| formula | method | remark | result |
|---|---|---|---|
| Imma Zn2SnO4(100) [spinel (110)] on P-1 HfZrO4(001) [baddeleyite (001)] | ML-r2SCAN+rVV10 with HSE06 band edges | - | VBM of Zn2SnO4 relative to HfZrO4 0.68 eV |
| SrCN2(01-12) on a SrTe(100) substrate | ML-r2SCAN+rVV10 with HSE06 band edges | - | VBM of SrCN2 relative to SrTe -1.43 eV |
| P-3m1 Pr2O2Se(0001) on P4/nmm PrSF(001) | ML-r2SCAN+rVV10 with HSE06 band edges | 4f levels left out | VBM of Pr2O2Se relative to PrSF 0.82 eV |
| I4/mcm BaTe2(112) on R-3c InBO3(10-11), fit 2 | ML-r2SCAN+rVV10 with HSE06 band edges | - | VBM of BaTe2 relative to InBO3 3.49 eV |
| BaF2(110) on a BaAu2P4(001) substrate | ML-r2SCAN+rVV10 with HSE06 band edges | - | VBM of BaF2 relative to BaAu2P4 -4.59 eV |
| AlF3(11-20) on a BaSnO3(110) substrate | ML-r2SCAN+rVV10 with HSE06 band edges | - | VBM of AlF3 relative to BaSnO3 -3.55 eV |
| BaSnO3(100) on a BP(110) substrate | ML-r2SCAN+rVV10 with HSE06 band edges | - | VBM of BaSnO3 relative to BP -2.06 eV |
| Gd3BiO3(100) on a Bi2O3(010) substrate | ML-r2SCAN+rVV10 with HSE06 band edges | 4f levels left out | VBM of Gd3BiO3 relative to Bi2O3 3.11 eV |